{"formula": "amorphous Ge19S43Se38", "xc": "ML-r2SCAN+D3", "remark": "a learned potential made the glass", "predicted band gap excluding tail states [eV]": 2.07}
{"formula": "4H SiC (11-20)/CoP2 (101) [Pnnm] interface", "xc": "ML-r2SCAN+rVV10 with HSE06 band edges", "barrier height for holes going from the film to the substrate [eV]": -1.02}